Sr4Li3Zn9Ag8 (C2/m), (100) surface by an ML model of the study of adsorption in HSE06 (starting from r2SCAN+rVV10's structures) → oxygen adsorption energy calculated with the HSE06 hybrid functional -1.5 eV
Al2Se3 (Cc), Ni on Al's site, in the growth that favours it most by ML-r2SCAN with HSE06 band edges (remark: further charges may be stable) → formation energy ΔE<sub>f</sub> with the Fermi level at the center of the bandgap 0.3 eV